ML-r²SCAN gives SrKNi8B2 (space group P6/mmm) a wavelength (dip in reflectance) of 555 nm.
ML-r²SCAN gives hexagonal Mg2IrGe3 (space group P6_3/mmc) a wavelength (dip in reflectance) of 505 nm.